At the ML-r²SCAN level, KVOF4 (P21/c, no. 14) shows a mh* of 19.9 m_0.
According to ML-HSE06 with spin–orbit coupling, the InAs1−xPx (x = 0.25)–In0.6875Al0.3125As0.875Sb0.125 heterointerface (substrate: In0.75Al0.25As(001)) (remark: this method failed a lab check) has a valence band offset of InAs0.75P0.25 with respect to In0.6875Al0.3125As0.875Sb0.125 of -0.07 eV.